Values estimated by a neural network for materials that may not exist.

ML-r²SCAN+rVV10 with HSE06 band edges run on Sc2GeTe4 (space group C2/m, #12), V_Te, growth conditions most conducive to defect formation (remark: further charges may be stable) finished: formation energy with Fermi level in mid gap = 2.5 eV
ML-r²SCAN+rVV10 run on BaAgHg(110) surface (space group Pmn21, #31) finished: work function = 2.7 eV
ML-HSE06 run on yttrium oxyorthosilicate (space group C2/c, #15), Zr_Y (remark: further charges may be stable) finished: transition level above valence band (+1/0) = 5.5 eV
ML-r2SCAN run on Ba3Te2O9 (space group P63/mmc, #194), T/K = 300 finished: isotopically pure lattice thermal conductivity = 2.0 W/(m K)
ML-r2SCAN run on amorphous Si52Y29La19 oxide (remark: a learned potential made the glass) finished: formation energy = -3.4 eV/atom
ML-r²SCAN+rVV10 run on NaHoSe2(11-23) surface (space group R-3m, #166), from the bulk band edges (remark: 4f levels left out) finished: ionization potential = 5.2 eV
ML-r²SCAN+rVV10 with HSE06 band edges run on single-layer α-In2Se3 (tetrahedral In down)/VSe2 (remark: this method failed a lab check) finished: electron barrier = 1.1 eV
ML-r²SCAN+rVV10 run on Rb2AgAu3I8 (space group C2/c) finished: formation energy = -0.5 eV per atom
ML-r²SCAN+rVV10 run on MgZr4Pt4Pd2Pb4Sn (space group I-4, #82) finished: estimated band gap = 0.5 eV
ML-r2SCAN run on Pt2Ge on 4H-SiC(000-1) finished: interface energy = 0.6 J/m²
ML-r²SCAN on a learned potential's paths run on elemental silicon (space group Im-3m, #229), V_Si migration, path: the easiest finished: migration barrier = 0.2 eV
ML-HSE06 + SOC run on junction between In0.1875Ga0.8125As0.5625P0.4375 and AlAs (substrate: InP(110)) (remark: this method failed a lab check) finished: electron barrier from the first layer into the second = 0.6 eV
ML-r²SCAN+rVV10 run on bilayer of NbFeTe3 (remark: this method failed a lab check) finished: work of separation = 0.34 J/m²
ML-r2SCAN run on Ti4Cu3 (space group P6/mmm, #191) finished: formation energy = -0.1 eV per atom
ML-r²SCAN with HSE06 band edges run on RuP3 (space group P-1, #2), Si_P (remark: further charges may be stable) finished: transition level above valence band (+1/0) = 0.3 eV
an ML model of a dielectric-dependent hybrid + SOC run on junction between NaTa0.25Nb0.75O3 and LaScO3 (substrate: KTaO3(001)) (remark: this method failed a lab check) finished: electron barrier from the first layer into the second = 2.9 eV
ML-r²SCAN+U run on K2Cu3PtF12 (space group R-3m, #166) finished: estimated band gap = 2.2 eV
ML-r²SCAN+rVV10 run on single-layer MoS2/Co(0001) finished: unrelaxed work of separation = 1.3 J/m²
ML-HSE06 + SOC run on junction between ZnCdSe (Zn content 6.25%) and CdSeTe (Te content 37.5%) (substrate: Zn0.25Cd0.75Se(001)) (remark: this method failed a lab check) finished: hole barrier from the first layer into the second = -0.6 eV
ML-r²SCAN+rVV10 run on CuTl2NbSe4(100) surface (space group P-42m, #111) finished: ionization potential = 5.1 eV
ML-r²SCAN+rVV10 run on P63mc CuI(11-20) on I4/mcm SrS2(100), fit 2 (remark: this method failed a lab check) finished: work of separation = 0.6 J/m²
ML-r2SCAN run on CaAu5/Si(110) interface, with Ge segregation finished: interface energy = 0.4 J/m²
ML-r²SCAN+rVV10 run on Au(110) with an Ir2P(100) overlayer, lattice match 2 (remark: this method failed a lab check) finished: work of separation = 3.6 J/m²
ML-HSE06 run on Sc3Ni2In (space group P4/mmm, #123) finished: estimated band gap = 0.0 eV
ML-r2SCAN run on strontium disulfide (space group C2/m, #12) finished: mean lattice thermal conductivity with one isotope of each element at 300 K by the Boltzmann equation in r2SCAN = 4 W/(m K)
ML-r²SCAN+rVV10 with HSE06 band edges run on single-layer arsenene/Mo(111) (remark: this method failed a lab check) finished: electron barrier = 1.1 eV
ML-r²SCAN+rVV10 with HSE06 band edges run on trigonal SiO2(10-10) covered by Mg3Sb2(0001) finished: valence offset (film less substrate) = 4.7 eV
ML-r2SCAN run on La2NiP2 (space group P63/mmc) finished: shear modulus = 47 GPa
ML-HSE06 run on Tl2PaCl6 (space group P21/c, #14) finished: estimated band gap = 3.3 eV
ML-r2SCAN run on CdBe3O4 (space group Pmn21, #31) finished: formation energy = -2.4 eV per atom
ML-HSE06 run on GaAs (space group F-43m), Ga on As's site (remark: further charges may be stable) finished: transition level above valence band (0/-1) = 0.4 eV
ML-r2SCAN run on HfGe2Cd (space group Fm-3m), (110) surface finished: surface energy = 0.6 J/m²